# ML estimates for real and hypothetical materials

Crystal	Functional	Remark	Φ<sub>Bn</sub> [eV]
ML α-In<sub>2</sub>Se<sub>3</sub> (octahedral indium down)/magnesium(0001)	ML-r2SCAN+rVV10 with HSE06 band edges	this method failed a lab check	-0.30
ML gallium telluride/magnesium(0001)	ML-r2SCAN+rVV10 with HSE06 band edges	this method failed a lab check	0.44
ML titanium trisulfide/iridium(110)	ML-r2SCAN+rVV10 with HSE06 band edges	this method failed a lab check	0.19
ML tin diselenide/nickel disilicide (111)	ML-r2SCAN+rVV10 with HSE06 band edges	this method failed a lab check	0.02
ML bismuth selenide/palladium ditelluride	ML-r2SCAN+rVV10 with HSE06 band edges	this method failed a lab check	-0.56
ML MoSi<sub>2</sub>N<sub>4</sub>/nickel disilicide (111)	ML-r2SCAN+rVV10 with HSE06 band edges	this method failed a lab check	0.83
ML zirconium disulfide/bismuth(01-12)	ML-r2SCAN+rVV10 with HSE06 band edges	this method failed a lab check	0.29
monolayer WSSe (Se side down) on Sn(100)	ML-r2SCAN+rVV10 with HSE06 band edges	this method failed a lab check	1.04
ML hafnium diselenide/nickel(111)	ML-r2SCAN+rVV10 with HSE06 band edges	this method failed a lab check	0.23
ML zirconium nitride chloride/Ti<sub>2</sub>CCl<sub>2</sub>	ML-r2SCAN+rVV10 with HSE06 band edges	this method failed a lab check	0.27
ML MoSi<sub>2</sub>N<sub>4</sub>/tin(101)	ML-r2SCAN+rVV10 with HSE06 band edges	this method failed a lab check	0.44
monolayer GeS on Mo(110)	ML-r2SCAN+rVV10 with HSE06 band edges	this method failed a lab check	1.04
ML gallium telluride/gallium(010)	ML-r2SCAN+rVV10 with HSE06 band edges	this method failed a lab check	0.66
monolayer BiOBr on Rh(110)	ML-r2SCAN+rVV10 with HSE06 band edges	this method failed a lab check	-0.42
ML α-In<sub>2</sub>Se<sub>3</sub> (tetrahedral indium down)/lead(111)	ML-r2SCAN+rVV10 with HSE06 band edges	this method failed a lab check	0.12
ML α-In<sub>2</sub>Se<sub>3</sub> (tetrahedral indium down)/ruthenium(0001)	ML-r2SCAN+rVV10 with HSE06 band edges	this method failed a lab check	0.15
ML h-BN/bismuth(01-12)	ML-r2SCAN+rVV10 with HSE06 band edges	this method failed a lab check	2.90
ML tungsten diselenide/molybdenum disilicide (110)	ML-r2SCAN+rVV10 with HSE06 band edges	this method failed a lab check	0.58
monolayer PtS2 on Sc(0001)	ML-r2SCAN+rVV10 with HSE06 band edges	this method failed a lab check	1.75
monolayer MoSi2N4 on Fe(100)	ML-r2SCAN+rVV10 with HSE06 band edges	this method failed a lab check	-0.09
monolayer WSSe (S side down) on HfSiS	ML-r2SCAN+rVV10 with HSE06 band edges	this method failed a lab check	0.79
ML bismuth telluride/palladium(100)	ML-r2SCAN+rVV10 with HSE06 band edges	this method failed a lab check	-0.38
ML WSi<sub>2</sub>N<sub>4</sub>/zirconium ditelluride	ML-r2SCAN+rVV10 with HSE06 band edges	this method failed a lab check	2.01
ML WSi<sub>2</sub>N<sub>4</sub>/indium(001)	ML-r2SCAN+rVV10 with HSE06 band edges	this method failed a lab check	0.88